A fitted model's guesses.

## Y₂O₃ [Ia3̄, #206], N replacing O
ML-DD-RSH-CAM results
remark: further charges may be stable
E(0/-) - E_VBM: 3.66 eV

## BeSO₄ [Cmcm, #63], Ni replacing Be
ML-HSE06 results
remark: further charges may be stable
E(0/-) - E_VBM: 5.45 eV

## BiScS3 [P21/m], Mg on Sc's site
ML-HSE06 results
remark: further charges may be stable
E(0/-) - E_VBM: 0.00 eV

## In₂AsP [R3m, #160], Ge replacing P
ML-r2SCAN+rVV10 with HSE06 band edges results
remark: further charges may be stable
E(0/-) - E_VBM: 0.06 eV

## AgAlO₂ [I4̄2d, #122], O monovacancy
ML-HSE06 results
remark: further charges may be stable
E(0/-) - E_VBM: 2.60 eV

## Na₂S [Fm3̄m, #225], P replacing S
ML-r2SCAN with HSE06 band edges results
remark: further charges may be stable
E(0/-) - E_VBM: 2.23 eV

## BaSc₂Si₃O₁₀ [P2₁/m, #11], Al replacing Si
ML-HSE06 results
remark: further charges may be stable
E(0/-) - E_VBM: 0.91 eV

## LiBaAsSe₃ [P3̄, #147], antisite As on the Se sublattice
ML-DD-RSH-CAM results
remark: further charges may be stable
E(0/-) - E_VBM: 1.63 eV

## Al4ZrO8 [C2/m], interstitial Zr
ML-HSE06 results
remark: further charges may be stable
E(0/-) - E_VBM: 5.43 eV

## Cu₂MgSiSeS₃ [Cm, #8], vanadium replacing Se
ML-HSE06 results
remark: further charges may be stable
E(0/-) - E_VBM: 1.59 eV

## TaRuSb [F4̄3m, #216], Mo replacing Sb
ML-HSE06 results
remark: further charges may be stable
E(0/-) - E_VBM: 0.73 eV

## MgZn₂S₃ [Imm2, #44], Mn replacing Mg
ML-DD-RSH-CAM results
remark: further charges may be stable
E(0/-) - E_VBM: 4.05 eV

## Mg₃CdTe₄ [P4̄m2, #115], Li replacing Mg
ML-r2SCAN+rVV10 with HSE06 band edges results
remark: further charges may be stable
E(0/-) - E_VBM: 0.48 eV

## Si [Cmcm], Al on Si's site
ML-r2SCAN with HSE06 band edges results
remark: further charges may be stable
E(0/-) - E_VBM: 0.02 eV

## Nb3SBr7 [P3m1], Te on Br's site
ML-HSE06 results
remark: further charges may be stable
E(0/-) - E_VBM: 1.01 eV

## Na₂MgSi₅O₁₂ clinopyroxene, Li replacing Mg
ML-DD-RSH-CAM results
remark: further charges may be stable
E(0/-) - E_VBM: 2.89 eV

## ScO(IO₃) [Pnma, #62], antisite I on the Sc sublattice
ML-r2SCAN with HSE06 band edges results
remark: further charges may be stable
E(0/-) - E_VBM: 2.93 eV

## InTe [R3̄m, #166], N replacing Te
ML-DD-RSH-CAM results
remark: further charges may be stable
E(0/-) - E_VBM: 0.07 eV

## Mg₂ZrTiSi₂O₁₀ [P1̄, #2], Al replacing Ti
ML-r2SCAN with HSE06 band edges results
remark: further charges may be stable
E(0/-) - E_VBM: 1.55 eV

## Cu2ZnSiS4 [Pmn21], V on Si's site
ML-r2SCAN with HSE06 band edges results
remark: further charges may be stable
E(0/-) - E_VBM: 1.14 eV

## Ge₂SSe [R3m, #160], Se monovacancy
ML-r2SCAN+rVV10 with HSE06 band edges results
remark: further charges may be stable
E(0/-) - E_VBM: 0.28 eV

## CuCa₂InS₄ [I4̄2m, #121], antisite Cu on the Ca sublattice
ML-r2SCAN with HSE06 band edges results
remark: further charges may be stable
E(0/-) - E_VBM: 0.94 eV

## Ba2CaAl2As4 [C2/m], C on As's site
ML-HSE06 results
remark: further charges may be stable
E(0/-) - E_VBM: 0.02 eV

## SiS2 [I-42d], N on S's site
ML-r2SCAN with HSE06 band edges results
remark: further charges may be stable
E(0/-) - E_VBM: 1.11 eV

## TlHCO₂ [Pnna, #52], Pb replacing Tl
ML-HSE06 results
remark: further charges may be stable
E(0/-) - E_VBM: 3.68 eV

## MgSe₂O₅ [Pbcn, #60], Fe replacing Mg
ML-r2SCAN with HSE06 band edges results
remark: further charges may be stable
E(0/-) - E_VBM: 3.78 eV

## RbAgS₄ [P2₁2₁2₁, #19], Cl replacing S
ML-HSE06 results
remark: further charges may be stable
E(0/-) - E_VBM: 1.10 eV

## Ag₂MgSiO₄ [I4̄, #82], antisite Ag on the Mg sublattice
ML-DD-RSH-CAM results
remark: further charges may be stable
E(0/-) - E_VBM: 2.24 eV

## AlI₂ClO₉ [P1, #1], N replacing O
ML-HSE06 results
remark: further charges may be stable
E(0/-) - E_VBM: 2.26 eV

## BaC₄O₉ [P321, #150], O monovacancy
ML-HSE06 results
remark: further charges may be stable
E(0/-) - E_VBM: 5.63 eV

## KY3F10 [Fm-3m], Cd on Y's site
ML-r2SCAN with HSE06 band edges results
remark: further charges may be stable
E(0/-) - E_VBM: 2.73 eV

## CuZn₃InS₅ [P1, #1], N replacing S
ML-DD-RSH-CAM results
remark: further charges may be stable
E(0/-) - E_VBM: 1.34 eV